Surrogate-model predictions

{"compound": "cesium chloride (100) [Pm-3m]/BaCu2O2 (001) [I41/amd] interface", "method": "ML-estimated r2SCAN+rVV10", "ideal work of separation (W_sep) [J/m^2]": 0.66}
{"compound": "Cmcm VB(010) on R3m BaTiO3(11-20)", "method": "ML-estimated r2SCAN+rVV10", "remark": "this method failed a lab check: work of separation", "ideal work of separation (W_sep) [J/m^2]": 1.83}
{"compound": "nickel monoboride (010) [Cmcm]/Mn2Au (001) [I4/mmm] interface", "method": "ML-estimated r2SCAN+rVV10", "ideal work of separation (W_sep) [J/m^2]": 3.13}
{"compound": "indium monosulfide (100) [Pnnm]/thorium dioxide (110) [Fm-3m] interface", "method": "ML-estimated r2SCAN+rVV10", "ideal work of separation (W_sep) [J/m^2]": 0.57}
{"compound": "I41md NbAs(001) on P63/mmc Ru(0001)", "method": "ML-estimated r2SCAN+rVV10", "ideal work of separation (W_sep) [J/m^2]": 5.32}
{"compound": "Cmcm YGe(001) on P4/mmm CoPt(001)", "method": "ML-estimated r2SCAN+rVV10", "ideal work of separation (W_sep) [J/m^2]": 3.3}
{"compound": "I4/mmm Sr2TiO4(110) on I4/mmm Sr2ZnN2(110)", "method": "ML-estimated r2SCAN+rVV10", "ideal work of separation (W_sep) [J/m^2]": 1.44}
{"compound": "TiIr3 (111) [Pm-3m]/SrAg5 (0001) [P6/mmm] interface", "method": "ML-estimated r2SCAN+rVV10", "ideal work of separation (W_sep) [J/m^2]": 3.05}
{"compound": "lithium bromide (100) [Fm-3m]/samarium oxysulfide (01-11) [P-3m1] interface", "method": "ML-estimated r2SCAN+rVV10", "ideal work of separation (W_sep) [J/m^2]": 0.6}
{"compound": "Ta4AlC3 (0001) [P63/mmc]/calcium telluride (100) [Fm-3m] interface", "method": "ML-estimated r2SCAN+rVV10", "remark": "this method failed a lab check: work of separation", "ideal work of separation (W_sep) [J/m^2]": 1.31}
{"compound": "zirconia (110) [Fm-3m]/sodium tetrafluoroaluminate (010) [Cmcm] interface", "method": "ML-estimated r2SCAN+rVV10", "ideal work of separation (W_sep) [J/m^2]": 1.28}
{"compound": "tungsten diboride (0001) [P63/mmc]/gallium oxide (0001) [R-3c] interface", "method": "ML-estimated r2SCAN+rVV10", "remark": "this method failed a lab check: work of separation", "ideal work of separation (W_sep) [J/m^2]": 2.93}
{"compound": "PtTe (0001) [R-3m]/magnesium bromide (0001) [P-3m1] interface", "method": "ML-estimated r2SCAN+rVV10", "remark": "this method failed a lab check: work of separation", "ideal work of separation (W_sep) [J/m^2]": 0.25}
{"compound": "tungsten diselenide (0001) [P63/mmc]/copper(I) iodide (111)A [F-43m] interface", "method": "ML-estimated r2SCAN+rVV10", "ideal work of separation (W_sep) [J/m^2]": 0.2}
{"compound": "aluminum (110) [Fm-3m]/titanium nitride (100) [Fm-3m] interface", "method": "ML-estimated r2SCAN+rVV10", "ideal work of separation (W_sep) [J/m^2]": 1.18}
{"compound": "bismuth oxytelluride (112) [I4/mmm]/calcium orthovanadate (100) [C2/m] interface", "method": "ML-estimated r2SCAN+rVV10", "ideal work of separation (W_sep) [J/m^2]": 1.18}
{"compound": "nickel monosilicide (111) [Pnma]/magnesium chloride (0001) [P-3m1] interface", "method": "ML-estimated r2SCAN+rVV10", "remark": "this method failed a lab check: work of separation", "ideal work of separation (W_sep) [J/m^2]": 0.37}
{"compound": "cobalt monogermanide (110) [C2/m]/molybdenum dioxide (001) [P42/mnm] interface", "method": "ML-estimated r2SCAN+rVV10", "ideal work of separation (W_sep) [J/m^2]": 1.77}
{"compound": "Im-3m Cs(110) on Pm-3n Nb3Au(100)", "method": "ML-estimated r2SCAN+rVV10", "ideal work of separation (W_sep) [J/m^2]": 1.11}
{"compound": "rhenium (0001) [P63/mmc]/disilicon dinitride oxide (100) [Cmc21] interface", "method": "ML-estimated r2SCAN+rVV10", "remark": "this method failed a lab check: work of separation", "ideal work of separation (W_sep) [J/m^2]": 3.03}
{"compound": "palladium monosilicide (011) [Pnma]/platinum silicide (101) [Pnma] interface", "method": "ML-estimated r2SCAN+rVV10", "ideal work of separation (W_sep) [J/m^2]": 2.37}
{"compound": "Ir3Si (110) [I4/mcm]/SrN2O6 (100) [Pa-3] interface", "method": "ML-estimated r2SCAN+rVV10", "remark": "this method failed a lab check: work of separation", "ideal work of separation (W_sep) [J/m^2]": 0.95}
{"compound": "barium titanate (110) [P4mm]/InGaP2 (001) [P-4m2] [zincblende (100)] interface", "method": "ML-estimated r2SCAN+rVV10", "ideal work of separation (W_sep) [J/m^2]": 1.05}
{"compound": "ErMg (111) [Pm-3m]/magnesium fluoride (101) [P42/mnm] interface", "method": "ML-estimated r2SCAN+rVV10", "remark": "this method failed a lab check: work of separation", "ideal work of separation (W_sep) [J/m^2]": 1.18}
{"compound": "yttrium antimonide (100) [Fm-3m]/niobium nitride (10-11) [P-6m2] interface", "method": "ML-estimated r2SCAN+rVV10", "ideal work of separation (W_sep) [J/m^2]": 1.97}
{"compound": "F-43m AlP(110) on Pbcn CaNb2O6(010)", "method": "ML-estimated r2SCAN+rVV10", "ideal work of separation (W_sep) [J/m^2]": 1.36}
{"compound": "CoGa (110) [Pm-3m]/strontium metatantalate (100) [Pnma] interface", "method": "ML-estimated r2SCAN+rVV10", "remark": "this method failed a lab check: work of separation", "ideal work of separation (W_sep) [J/m^2]": 0.7}
{"compound": "Cmce CoGe2(110) on Pnnm FeSe2(010)", "method": "ML-estimated r2SCAN+rVV10", "remark": "this method failed a lab check: work of separation", "ideal work of separation (W_sep) [J/m^2]": 1.51}
{"compound": "niobium arsenide (001) [I41md]/Ca4As2O (001) [I4/mmm] interface", "method": "ML-estimated r2SCAN+rVV10", "remark": "this method failed a lab check: work of separation", "ideal work of separation (W_sep) [J/m^2]": 1.7}
{"compound": "cobalt disilicide (111) [Fm-3m]/Ba3SnO (111) [Pm-3m] interface", "method": "ML-estimated r2SCAN+rVV10", "ideal work of separation (W_sep) [J/m^2]": 2.09}
{"compound": "I4/mcm Pt3Ge(211) on Pm-3m ScRh3(111)", "method": "ML-estimated r2SCAN+rVV10", "ideal work of separation (W_sep) [J/m^2]": 3.88}
{"compound": "Pbcn FeAl3Si2(001) on Pm-3m NbIr3(100)", "method": "ML-estimated r2SCAN+rVV10", "ideal work of separation (W_sep) [J/m^2]": 5.49}